Estimates for ideal, clean interfaces

- Pm-3m HfIr3(100) on R-3m SrZrN2(10-14): ML-predicted r2SCAN+rVV10 (remark: this method failed a lab check: work of separation) ideal work of separation 2.08 J/m2
- Ti2O(01-11) (P-3m1) grown on MoS2(0001) (P63/mmc): ML-predicted r2SCAN+rVV10 (remark: this method failed a lab check: work of separation) ideal work of separation 1.49 J/m2
- V3B4(001) (Immm) grown on TiRu(100) (Pm-3m): ML-predicted r2SCAN+rVV10 ideal work of separation 6.88 J/m2
- Cu(110) (Fm-3m) grown on HfO2(001) (P42/nmc): ML-predicted r2SCAN+rVV10 (remark: this method failed a lab check: work of separation) ideal work of separation 1.19 J/m2
- Ca2Si(001) (Pnma) grown on GeSe(100) (Pnma): ML-predicted r2SCAN+rVV10 ideal work of separation 1.2 J/m2
- InP(100) (F-43m) grown on RbHoO2(0001) (R-3m): ML-predicted r2SCAN+rVV10 ideal work of separation 0.42 J/m2
- Fm-3m CoSi2(111) on P42/mnm CoF2(100): ML-predicted r2SCAN+rVV10 (remark: this method failed a lab check: work of separation) ideal work of separation 0.74 J/m2
- NbPd3(112) (I4/mmm) grown on Pt(111) (Fm-3m): ML-predicted r2SCAN+rVV10 ideal work of separation 4.9 J/m2